Estimates, from a fitted model

For each compound: ML-estimated forbidden gap [eV]; ML-estimated mean atomic volume [Å³]
TlSnI3 | 1.93 40
As₀.₁₂P₃.₈₈S₁₀ | 2.95 25
Cs2AgBi0.18Sb0.82Br6 | 2.14 36
ZnGeInN₃ | 2.14 12.7
P₀.₈₅As₀.₁₅S₃Pb | 2.35 23
LaMnNO | 1.36 14.5
C2/m NbMgS₃ | 1.07 19.0
erbium hafnate | 5.02 12.9
BaY₀.₂Lu₁.₈CdO₅ | 3.92 14.6
PtAg₂S₂ | 0.79 18.6
Pbam Al₁.₃₇Ga₂.₆₃Bi₂O₉ | 2.91 12.3
Mg₀.₄Ni₀.₆TiO₃ | 2.66 10.2
KI₀.₂₅F₀.₇₅ | 7.03 25
Ag₀.₁Li₀.₉GaTe₂ | 1.67 28
AlNaS₂ | 4.34 22
Ce8Bi2S15 | 1.37 25
Hg₂SnCs₂Sb₂Te₇ | 0.73 37
W₀.₄Mo₀.₆Se₂ | 1.56 20
YTaNO2 | 1.69 12.2
HgNa₂Ge₂Se₆ | 2.19 27
Li₂BaSe₂ | 3.31 24
Nb₂K₂P₂S₁₁ | 2.13 25
NdCsSe₂ | 2.95 34
Al₀.₉Ga₀.₁AgTe₂ | 2.10 30
CeTiI₄ | 2.29 36
LiNbNd0.0008Y0.0068O3 | 3.90 10.6
La2Ge1.96Si0.04Se7 | 1.61 27
SbIn₆Te₁₀ | 0.89 34
P2₁/c AuZrCl₇ | 2.12 27
FeTe0.73S0.27 | 0.53 20
P3̄m1 Hf₀.₉Mn₀.₁S₂ | 1.95 22
FMnS | 2.74 15.9